Rough figures, taken from calculations and perturbed at random.

For the Rh Σ27(115) GB with interstitial O at site 1 and Cl substituting for Rh at the expanded site, the approximate DFT (r2SCAN) average segregation energy per defect is -2.23 eV.
Question: For a Σ11(332) grain boundary in Cu, second form, with Si in hole 1 and Si in hole 2 and H in hole 3, what is the average segregation energy per defect in approximate r2SCAN (Ansatz, relaxing)? Answer: -0.1 eV.
In this work, the average segregation energy per defect for a Σ5(310) grain boundary in Mo with its tight atom taken out at the approximate r2SCAN (VASP, on a learned potential's structure, cutoff ev: 450, mesh ang: 32, semicore: True) level is about -3.26 eV.
Turning to the Ru(112̄2) GB with C_i at site 2 and C_i at site 3, the approximate r2SCAN (VASP, on a learned potential's structure, cutoff ev: 450, mesh ang: 32, semicore: True) average segregation energy per defect amounts to about -0.66 eV.
Applied to a Σ11(113) grain boundary in Co with C at interstitial site 1 (2-fold supercell), approximate DFT (r2SCAN) gives the average segregation energy per defect as -1.0 eV.
Next is a (112̄4) GB in Ru (configuration 2) with the two Ru atoms at the expanded and compressed sites removed, where approximate r2SCAN (Ansatz, on a learned potential's structure, mesh ang: 32) puts the average segregation energy per defect at about -1.1 eV.
Q: What is the approximate r2SCAN (VASP, on a learned potential's structure, cutoff ev: 450, mesh ang: 32, semicore: True) average segregation energy per defect for the S-decorated Ru (101̄3) grain boundary (interstitial site 1 + loose substitutional site)? A: about -1.4 eV.
Approximate r2SCAN (VASP, on a learned potential's structure, cutoff ev: 450, mesh ang: 32, semicore: True) average segregation energy per defect for the Σ3(112) GB in W with interstitial C at site 1 in a 2× supercell: -1.63 eV.
The predicted average segregation energy per defect for a Σ = 5 (310) molybdenum grain boundary modeled in a 3-fold cell with sulfur segregated to the spacious substitutional site, using approximate DFT (r2SCAN), is about -1.57 eV.
Note on the Ru (202̄3) GB with C (site 2) and S (site 3) interstitials and S substituting for Ru at the tight site: average segregation energy per defect with approximate r2SCAN (Ansatz, relaxing) is about -1.2 eV.
For the average segregation energy per defect for a Σ3(111) grain boundary in Mo with O for its roomy atom, in a 2-fold cell, the approximate r2SCAN (Ansatz, on a learned potential's structure, grain ang: 15, mesh ang: 32) value is about -0.34 eV.
